Learned estimates of DFT results for real and hypothetical materials (not simulated directly).

Calculations on GaTi2GeC [#62] with ML-r2SCAN yield a shear modulus of 89 GPa.

With ML-r2SCAN, we obtain for ReLaN2 [#123] a shear modulus of 112 GPa.

Calculations on KNO4 [#62] with ML-r2SCAN yield a shear modulus of 6.8 GPa.

With ML-r²SCAN+rVV10, we obtain for C8H23PdN2O5 [#2] a shear modulus of 6.7 GPa.

With ML-r2SCAN, we obtain for In2ScN3 [#15] a shear modulus of 91 GPa.

Calculations on AgY5O4 [#12] with ML-r2SCAN yield a shear modulus of 57 GPa.

Calculations on In2Au11Ag7 [#99] with ML-r2SCAN yield a shear modulus of 21.4 GPa.

With ML-r2SCAN, we obtain for Al3Ir2RhHfSc2 [#38] a shear modulus of 43.7 GPa.

With ML-r2SCAN, we obtain for FeSr6Ca8 [#148] a shear modulus of 6.8 GPa.

Calculations on LiSi2As3 [#9] with ML-r²SCAN+rVV10 yield a shear modulus of 32.6 GPa.

Calculations on CsPt2Ge2 [Imma] with ML-r2SCAN yield a shear modulus of 19.0 GPa.

Calculations on Lu2SrK2O5 [#166] with ML-r2SCAN yield a shear modulus of 54 GPa.

With ML-r2SCAN, we obtain for Sn4Ni5Mn [#123] a shear modulus of 41.4 GPa.

Calculations on FeCo2O3 [R3m] with ML-r²SCAN+U yield a shear modulus of 54 GPa.

With ML-r2SCAN, we obtain for Ir3Fe4 [#139] a shear modulus of 106 GPa.

Calculations on Mo2MgO7 [#4] with ML-r2SCAN yield a shear modulus of 15.0 GPa.

With ML-r²SCAN+rVV10, we obtain for CoSnSb2 [#129] a shear modulus of 30.9 GPa.

With ML-r2SCAN, we obtain for In5Ge24Sb5 [#216] a shear modulus of 38.5 GPa.

Calculations on Ti15SiNi8Ru12 [#99] with ML-r2SCAN yield a shear modulus of 99 GPa.

With ML-r²SCAN+U, we obtain for Zn2CuF6 [Cmce] a shear modulus of 35.0 GPa.

With ML-r²SCAN+U, we obtain for Lu2Cu9NiIr3O23 [Ia-3] a shear modulus of 78 GPa.

With ML-r2SCAN, we obtain for Al3Ta2 [#43] a shear modulus of 91 GPa.

With ML-r²SCAN+rVV10, we obtain for GaAlTeSe2 [Cc] a shear modulus of 22.5 GPa.

Calculations on Ta6Sc3LaGe8 [#146] with ML-r2SCAN yield a shear modulus of 83 GPa.